Q: What does ML-HSE give for P vacancy in P2O5 (P212121) (remark: further charges may be stable)?
A: The transition level ε(+/0) measured from the VBM is 2.02 eV.

Q: What does ML-r²SCAN+rVV10 with HSE06 band edges give for a Si substitutional on Al in GaAlTe3 (Cc) (remark: further charges may be stable)?
A: The transition level ε(+/0) measured from the VBM is 1.12 eV.

Task: estimate the ML-r²SCAN+rVV10 with HSE06 band edges result for a Mn substitutional on As in Sr4SbAsO (I4mm) (remark: further charges may be stable).
Answer: transition level ε(+/0) measured from the VBM 0.58 eV

Task: estimate the ML-HSE result for interstitial H in CdGaON (Pca21) (remark: further charges may be stable).
Answer: transition level ε(+/0) measured from the VBM 1.65 eV

Task: estimate the ML-HSE result for an Os substitutional on W in SrW3O10 (P2_1/c) (remark: further charges may be stable).
Answer: transition level ε(+/0) measured from the VBM 1.18 eV

Task: estimate the ML-HSE result for W on Pb's site in Pb2WO4(PO4)2 (Pbcn) (remark: further charges may be stable).
Answer: transition level ε(+/0) measured from the VBM 3.10 eV

Task: estimate the ML-HSE result for a S-on-Zn antisite defect in ZnMg3S4 (R3m) (remark: further charges may be stable).
Answer: transition level ε(+/0) measured from the VBM 0.90 eV

Q: What does ML-HSE give for a P substitutional on O in Na14Cd2O9 (P-3) (remark: further charges may be stable)?
A: The transition level ε(+/0) measured from the VBM is 1.60 eV.

Task: estimate the ML-HSE result for a Nb substitutional on Zr in zirconium disulfide (ZrS2) (P-3m1) (remark: further charges may be stable).
Answer: transition level ε(+/0) measured from the VBM 1.03 eV

Task: estimate the ML-HSE result for a Ge-on-Mg antisite defect in Mg2GeSiP4 (I-4) (remark: further charges may be stable).
Answer: transition level ε(+/0) measured from the VBM 1.46 eV

Task: estimate the ML-HSE result for In on Cd's site in MgCd2Se2S (Cmc21) (remark: further charges may be stable).
Answer: transition level ε(+/0) measured from the VBM 2.45 eV

Q: What does ML-HSE give for a F substitutional on O in cuprous oxide (Cu2O) (Pn-3m) (remark: further charges may be stable)?
A: The transition level ε(+/0) measured from the VBM is 0.34 eV.

Task: estimate the ML-r²SCAN result for a Sc substitutional on Mg in magnesium oxide (MgO) (Fm-3m) (remark: further charges may be stable).
Answer: transition level ε(+/0) measured from the VBM 5.99 eV

Q: What does ML-HSE give for the K self-interstitial in K2NiP2 (Cmcm) (remark: further charges may be stable)?
A: The transition level ε(+/0) measured from the VBM is 1.48 eV.

Q: What does ML-HSE give for S on N's site in InN (P63mc) (remark: further charges may be stable)?
A: The transition level ε(+/0) measured from the VBM is 0.64 eV.

Q: What does ML-r²SCAN with HSE06 band edges give for a Gd substitutional on Ni in Ni2C2SeS3 (C2) (remark: further charges may be stable; 4f levels left out)?
A: The transition level ε(+/0) measured from the VBM is 1.24 eV.